Output of a DFT surrogate for materials that may not exist.

Pd(001)/TaB(101) (CrB structure) interface by ML-r²SCAN+rVV10 (remark: this method failed a lab check) -> W_sep 4.56 J/m^2